# Output of a DFT surrogate for materials that may not exist

When Mg2OF3 in Imma is calculated with ML-r²SCAN+U, the electron effective mass is 2.59 electron masses.
When RbThTcN$_{4}$ in P2$_{1}$/m, monoclinic is calculated with ML-r²SCAN, the electron effective mass is 1.83 electron masses.
We ran ML-r²SCAN on C15H15BrN4 in P21/m and found that its electron effective mass is 5.9 electron masses.
We ran ML-r²SCAN+rVV10 on Li$_{4}$Bi$_{3}$NpTe$_{8}$ in R$\bar{3}$m, rhombohedral and found that its electron effective mass is 0.30 electron masses.
When K$_{2}$HfSe$_{3}$ in C2/m, monoclinic is calculated with ML-r²SCAN, the electron effective mass is 1.04 electron masses.
We ran ML-HSE06 with spin-orbit coupling where it matters, over all directions on Si$_{2}$TeN$_{2}$ in Cmc2$_{1}$, orthorhombic and found that its electron effective mass is 0.53 electron masses.
When Rb2NbI5S in I4mm is calculated with ML-r²SCAN+rVV10, the electron effective mass is 0.88 electron masses.
We ran ML-r²SCAN+rVV10 on CdGe$_{6}$Te$_{7}$ in R3, rhombohedral and found that its electron effective mass is 0.275 electron masses.
We ran ML-r²SCAN on TiZnCrCd$_{4}$AgS$_{9}$ in P2, monoclinic and found that its electron effective mass is 3.7 electron masses.
When NaLuMnSeS$_{3}$ in C2/m, monoclinic is calculated with ML-r²SCAN, the electron effective mass is 1.06 electron masses.
We ran ML-r²SCAN+rVV10 on CsBiMnCl6 in P312 and found that its electron effective mass is 1.43 electron masses.
When NiV$_{3}$S$_{6}$ in R3, rhombohedral is calculated with ML-r²SCAN+U, the electron effective mass is 2.58 electron masses.
When MnV$_{8}$Ni$_{7}$O$_{24}$ in P$\bar{1}$, triclinic is calculated with ML-r²SCAN+U, the electron effective mass is 10.3 electron masses.
When TlTbSe$_{2}$ in R$\bar{3}$m, rhombohedral is calculated with ML-r²SCAN+rVV10, the electron effective mass is 0.80 electron masses.
When KRbYb$_{2}$Bi$_{2}$ in P4mm, tetragonal is calculated with ML-r²SCAN+rVV10, the electron effective mass is 0.54 electron masses.
When K$_{3}$Te$_{3}$H$_{3}$Pb$_{2}$O$_{11}$ in P2, monoclinic is calculated with ML-r²SCAN, the electron effective mass is 1.19 electron masses.
We ran ML-r²SCAN+rVV10 on PdC$_{10}$N$_{2}$H$_{10}$Cl$_{6}$ in P$\bar{1}$, triclinic and found that its electron effective mass is 4.4 electron masses.
When CuMn$_{2}$WO$_{6}$ in P1, triclinic is calculated with ML-r²SCAN+U, the electron effective mass is 4.9 electron masses.
When Tl$_{2}$PuO$_{2}$H$_{4}$ in P3, trigonal is calculated with ML-r²SCAN+rVV10, the electron effective mass is 3.6 electron masses.
When PbLaInCl$_{6}$ in P312, trigonal is calculated with ML-r²SCAN+rVV10, the electron effective mass is 12.7 electron masses.
When Li$_{6}$AlRuF$_{12}$ in P2$_{1}$2$_{1}$2, orthorhombic is calculated with ML-r²SCAN, the electron effective mass is 30 electron masses.
We ran ML-r²SCAN on rankinite (tricalcium disilicate) and found that its electron effective mass is 0.52 electron masses.
We ran ML-r²SCAN on hexagonal lithium potassium sulfate and found that its electron effective mass is 0.59 electron masses.
When C$_{9}$H$_{6}$N$_{3}$O$_{7}$Tb in P$\bar{1}$, triclinic is calculated with ML-r²SCAN+rVV10, the electron effective mass is 6.1 electron masses.
We ran ML-r²SCAN+rVV10 on BaBi$_{2}$S(BS$_{3}$)$_{2}$ in Pnma, orthorhombic and found that its electron effective mass is 0.83 electron masses.
When C13H11ClF2N2O3 in P-1 is calculated with ML-r²SCAN, the electron effective mass is 8.3 electron masses.
When AgBrF$_{6}$ in C2/m, monoclinic is calculated with ML-r²SCAN+rVV10, the electron effective mass is 1.50 electron masses.
We ran ML-r²SCAN on NaBaNdGe$_{3}$O$_{9}$ in P2$_{1}$2$_{1}$2$_{1}$, orthorhombic and found that its electron effective mass is 0.45 electron masses.
We ran ML-r²SCAN+rVV10 on BaCuBiSe$_{3}$ in Cmcm, orthorhombic and found that its electron effective mass is 0.33 electron masses.
When Gd$_{2}$YH$_{9}$Ir$_{9}$O$_{18}$ in R3m, rhombohedral is calculated with ML-r²SCAN+U, the electron effective mass is 2.38 electron masses.
When Bi$_{12}$In$_{19}$IrO$_{48}$ in P1, triclinic is calculated with ML-r²SCAN, the electron effective mass is 1.25 electron masses.
When TlMn2(PO4)3 in R-3c is calculated with ML-r²SCAN, the electron effective mass is 1.93 electron masses.